Machine-learning estimates, not calculations

wurtzite AlN, In on Al's site next to Li on Al's site | ML-HSE06 (remark: shallow levels aren't counted) | ε(+1/0) referenced to the valence band edge 0.45 eV
polar orthorhombic HfO2, Co atom at an interstitial site beside Al at a Hf site | ML-HSE06 (remark: shallow levels aren't counted) | transition level above valence band (-2/-4) 6.02 eV
c-Si, complex of a Cu interstitial and a Na interstitial | ML-HSE06 (remark: shallow levels aren't counted) | transition level for +1/0 relative to the VBM 0.95 eV
α-Al2O3, extra, interstitial carbon atom paired with a fluorine interstitial | surrogate HSE06 (remark: shallow levels aren't counted) | (+3/+1) level measured from the valence band maximum 2.52 eV
4H-SiC, nearest-neighbour pair of a single F interstitial and the Se_Si substitutional defect | ML-predicted HSE06 (remark: shallow levels aren't counted) | ε(+1/0) above the valence band maximum 2.36 eV
α-quartz SiO2, complex of Sc substituting for Si and a single Mg atom replacing Si at nearest-neighbour separation | estimated HSE06 (remark: shallow levels aren't counted) | ε(0/-1) − E_V 2.41 eV
m-ZrO2, nearest-neighbor pair of Re on the Zr site and Nb replacing a Zr atom | ML-estimated HSE06 (remark: shallow levels aren't counted) | (0/-1) level measured from the valence band maximum 4.42 eV